# Machine-learning estimates

formula	symmetry	system	theory	remark	result
Cr2In5W3N15	Imm2	-	ML-DFT (r2SCAN)	-	estimated band gap 0.69 eV
NaCl-type ThGe (100) deposited on cubic indium oxide (100), coincidence cell 3	-	-	ML-r2SCAN+rVV10	this method failed a lab check	work of separation 2.33 J/m²
VCu2Zn3	P4/mmm	-	ML-DFT (r2SCAN)	-	estimated band gap 0.00 eV
Ia-3 Ho2O3(110) on C2/m In2Ge2O7(110)	-	-	ML-r2SCAN+rVV10 with HSE06 band edges	4f levels left out	valence offset (film less substrate) 0.72 eV
amorphous In54Pb24Cu13Sn9 oxide	-	-	ML-DFT (r2SCAN)	a learned potential made the glass	static dielectric constant 17.4
orthorhombic Pt4Y	Cmmm, No. 65	(010) face	ML-DFT (r2SCAN)	-	surface energy 1.66 J/m2
cubic ordered NdSi0.5Ge0.5SbO6	F-43m, No. 216	-	ML-DFT (r2SCAN)	-	hole mass 4.1 m_e
CuAuGa2Se4	I-4	-	ML-DFT (r2SCAN)	-	hole mass 0.63 m_e
monoclinic Zn3SbBr3	Pm, No. 6	-	ML-HSEsol	-	electronic permittivity 4.77
Co5Al	Cmmm	Co and Al on each other's sites, charge: 0	ML-DFT (r2SCAN)	-	energy to exchange two nearby atoms -0.01 eV
monoclinic ordered VPtSn0.5Si0.5	Pm, No. 6	C at the Si position, at the chemical potential limit most favorable to the defect	ML-r2SCAN with HSE06 band edges	further charges may be stable	formation energy with Fermi level in mid gap 4.74 eV
ML arsenene on a cobalt (0001) electrode	-	-	ML-r2SCAN+rVV10 with HSE06 band edges	this method failed a lab check	electron barrier 0.74 eV
FeSe2O5	C2/c	-	ML-r2SCAN+U and HSE06	-	electronic permittivity 3.68
Cs3HgF6	P21/c	(100) surface	ML-DFT (r2SCAN)	-	ionization energy 5.70 eV
monoclinic In3PdMg6	P2_1/m, No. 11	-	ML-DFT (r2SCAN)	-	energy of formation -0.24 eV/atom
a-Si17.6Nb8Ti6.4O68	-	-	ML-r2SCAN+rVV10	a learned potential made the glass	Young's modulus 64 GPa
ML gallium selenide on a tantalum disulfide electrode	-	-	ML-r2SCAN+rVV10 with HSE06 band edges	this method failed a lab check	electron barrier 2.45 eV
C8H12BrN3O3S	P21	-	ML-DD-RSH-CAM with spin-orbit coupling	-	estimated band gap 6.08 eV
cubic LuNiSb (110) grown on orthorhombic AlGaN2 (100) [wurtzite (11-20)]	-	-	ML-r2SCAN+rVV10 with HSE06 band edges	-	valence offset (film less substrate) 2.54 eV
cubic gallium antimonide	F-43m, No. 216	Mg at the Ga position	ML-r2SCAN+rVV10 with HSE06 band edges	further charges may be stable	transition level above valence band (0/-1) 0.01 eV
monoclinic lithium orthotantalate	C2/c, No. 15	-	ML-hybrid DFT (HSE06)	-	electronic permittivity 3.41
ZnPdScF7	P1	-	ML-DFT (r2SCAN)	without LO-TO splitting	top optical phonon 565 cm-1
Li2WO4	C2/m	interstitial Li, in the growth that favours it most	ML-r2SCAN with HSE06 band edges	further charges may be stable	formation energy with Fermi level in mid gap -0.50 eV
bilayer CaAsSe3	-	-	ML-r2SCAN+rVV10	this method failed a lab check	work of separation 0.248 J/m²